Estimates for ideal, clean interfaces

Formula	Method	W_sep [J/m2]
monoclinic LaTaO4(100)/rhombohedral KNdTe2(10-14) junction	ML-estimated r2SCAN+rVV10	0.7